Please note that all values here are machine-learned estimates of the indicated method's results, not actual calculations or measurements. Some random noise has been added.

Estimated HSE06 puts the capture energy (drop in energy on adding one neutral interstitial to the neutral cluster) for an interstitial Cu atom held at the dopant-decorated vacancy Zn2V in germanium at 2.9 eV.
In estimated HSE06, the interstitial trapping energy associated with interstitial Au attached to the Se3V complex in Ge (remark: all defects neutral) is about 2.7 eV.
If estimated HSE06 is used for the dopant-decorated vacancy CBV in silicon, the resulting total neutral-cluster binding energy is 1.0 eV.
With the estimated HSE06 functional, the pair dissociation energy (energy needed to split the neutral pair into isolated neutral defects) for B at an interstitial site immediately neighbouring the Au-on-Si substitution in SiGe works out to 2.1 eV.
System: the dopant-decorated vacancy P4V in Si with a single Nb interstitial attached; functional: estimated HSE06; interstitial binding energy (relative to the existing neutral cluster and a distant neutral interstitial, positive if bound): about 1.67 eV.
In this work, the interstitial binding energy (relative to the existing neutral cluster and a distant neutral interstitial, positive if bound) for one Ni atom in an interstitial position attached to a vacancy with one In on neighbouring lattice sites in Ge (Fd-3m) at the estimated HSE06 level is about 2.5 eV.
In estimated HSE06, the pair dissociation energy (energy needed to split the neutral pair into isolated neutral defects) associated with Al on the Ge sublattice with a substitutional Cd atom as its nearest neighbour in Ge (Fd-3m) is 0.2 eV.
Based on estimated HSE06, the neutral-pair binding energy (positive when the pair is more stable than its separate neutral parts) for a pair of adjacent defects in SiGe, ordered as zinc blende (the real alloy is random) comprising one Ga atom in place of a host Ge atom and substitutional Ga on the Ge site is estimated at 0.4 eV.
What does estimated HSE06 give for the neutral-interstitial binding energy of the complex formed when an interstitial Co atom joins a vacant site bordered by three Te in substitutional positions in Ge? 2.0 eV.
The predicted binding energy (separated minus paired, all defects neutral) for substitutional W on the Si site and Ta at an interstitial site side by side in SiGe, using estimated HSE06, is 2.31 eV.
For the pair binding energy of one Sb atom in place of a host Ge atom next to one Ru atom in an interstitial position in germanium (remark: all defects neutral), estimated HSE06 yields 0.5 eV.
Using estimated HSE06, we find that the binding energy (drop in energy from two distant neutral defects to one neutral pair) for a vacancy directly beside an extra Pd atom between lattice sites in silicon is 3.5 eV.
Applied to interstitial O immediately neighbouring Re on the Ge sublattice in germanium (remark: all defects neutral), estimated HSE06 gives the defect-defect binding energy as 0.8 eV.
